A fitted model's guesses for known or invented materials.

crystal	theory	remark	band offset VBM(first layer) − VBM(second layer) [eV]
In0.5625Ga0.4375P/AlAs0.875Sb0.125 heterostructure, strained to GaAs (110)	ML-HSE06 + spin-orbit coupling	this method failed a lab check	-0.19
Al0.75Ga0.25As/AlAs0.875P0.125 heterostructure, strained to AlP (001)	ML-HSE06 + spin-orbit coupling	this method failed a lab check	0.24
Hg0.3125Zn0.6875Se0.875Te0.125/In0.625Al0.375As on GaSb(001)	ML-HSE06 + spin-orbit coupling	this method failed a lab check	-0.19
In0.375Al0.625As0.5625P0.4375/In0.4375Al0.5Ga0.0625As0.6875P0.3125 heterostructure, strained to InP (001)	ML-HSE06 + spin-orbit coupling	this method failed a lab check	-0.06
In0.375Ga0.625As/In0.9375Al0.0625P heterostructure, strained to In0.125Ga0.875As (001)	ML-HSE06 + spin-orbit coupling	this method failed a lab check	0.48
Hg0.375Cd0.125Mg0.5Te/Cd0.5Mg0.5Te on MgSe0.125Te0.875(110)	ML-HSE06 + spin-orbit coupling	this method failed a lab check	0.24
Hg0.25Mg0.75Se/AlSb heterostructure, strained to AlSb (001)	ML-HSE06 + spin-orbit coupling	this method failed a lab check	-1.37
GaAs0.125Sb0.875/GaAs0.875Sb0.125 on InP(001)	ML-HSE06 + spin-orbit coupling	this method failed a lab check	0.47
In0.5Ga0.5As/MgS0.3125Se0.6875 on InP(001)	ML-HSE06 + spin-orbit coupling	this method failed a lab check	1.92
GaAs0.125Sb0.875/GaAs heterostructure, strained to GaAs (001)	ML-HSE06 + spin-orbit coupling	this method failed a lab check	1.05
In0.1875Al0.8125As0.5P0.5/GaAs heterostructure, strained to In0.125Ga0.875As (001)	ML-HSE06 + spin-orbit coupling	this method failed a lab check	-0.66
Si0.9375Ge0.0625/Ge on GaAs(001)	ML-HSE06 + spin-orbit coupling	this method failed a lab check	-0.57
AlAs0.6875Sb0.3125/In0.75Ga0.25P heterostructure, strained to InP (001)	ML-HSE06 + spin-orbit coupling	this method failed a lab check	0.26
Hg0.3125Zn0.6875Se/MgS0.4375Se0.5625 heterostructure, strained to AlAs0.4375P0.5625 (001)	ML-HSE06 + spin-orbit coupling	this method failed a lab check	1.27
In0.9375Ga0.0625As/In0.0625Al0.9375Sb heterostructure, strained to AlAs (001)	ML-HSE06 + spin-orbit coupling	this method failed a lab check	-0.45
In0.375Ga0.625As0.1875Sb0.8125/AlSb heterostructure, strained to GaSb (001)	ML-HSE06 + spin-orbit coupling	this method failed a lab check	0.42
Al0.8125Ga0.1875As0.8125P0.1875/GaP0.6875Sb0.3125 heterostructure, strained to In0.3125Ga0.6875P (001)	ML-HSE06 + spin-orbit coupling	this method failed a lab check	-0.79
Si0.78125Ge0.21875/Si0.375Ge0.625 heterostructure, strained to Ge (001)	ML-HSE06 + spin-orbit coupling	this method failed a lab check	-0.20
InAs0.9375Sb0.0625/AlSb on In0.875Al0.125As(001)	ML-HSE06 + spin-orbit coupling	this method failed a lab check	-0.17
MgS0.5625Se0.4375/In0.5625Al0.4375As heterostructure, strained to GaAs (001)	ML-HSE06 + spin-orbit coupling	this method failed a lab check	-2.05
In0.9375Al0.0625As/In0.5625Al0.4375As on GaAs(001)	ML-HSE06 + spin-orbit coupling	this method failed a lab check	0.33
Al0.1875Ga0.8125As/Si0.09375Ge0.90625 on GaAs(110)	ML-HSE06 + spin-orbit coupling	this method failed a lab check	-0.65
Ge/ZnS0.375Se0.625 heterostructure, strained to GaAs (001)	ML-HSE06 + spin-orbit coupling	this method failed a lab check	1.62
GaAs0.75Sb0.25/AlAs0.3125Sb0.6875 on AlAs0.25Sb0.75(001)	ML-HSE06 + spin-orbit coupling	this method failed a lab check	0.37
AlAs0.5625P0.4375/AlP heterostructure, strained to In0.25Al0.75P (001)	ML-HSE06 + spin-orbit coupling	this method failed a lab check	0.25
In0.25Al0.75As0.25P0.75/In0.125Al0.875P heterostructure, strained to MgS0.45Se0.55 (001)	ML-HSE06 + spin-orbit coupling	this method failed a lab check	0.13
In0.0625Al0.9375As/MgS0.8125Se0.1875 heterostructure, strained to GaAs (001)	ML-HSE06 + spin-orbit coupling	this method failed a lab check	2.02
In0.375Al0.4375Ga0.1875As/GaSb heterostructure, strained to GaSb (001)	ML-HSE06 + spin-orbit coupling	this method failed a lab check	-0.60
In0.125Ga0.875As/MgS0.875Te0.125 heterostructure, strained to ZnTe (110)	ML-HSE06 + spin-orbit coupling	this method failed a lab check	1.49
Al0.75Ga0.25N/ZnO heterostructure, strained to ZnO (0001)	ML-HSE06 + spin-orbit coupling	this method failed a lab check	-0.34
GaP/ZnS0.5Se0.4375Te0.0625 heterostructure, strained to GaAs (001)	ML-HSE06 + spin-orbit coupling	this method failed a lab check	0.57
Si0.9375Sn0.0625/Zn0.9375Cd0.0625Se heterostructure, strained to Si0.4375Ge0.5625 (001)	ML-HSE06 + spin-orbit coupling	this method failed a lab check	0.77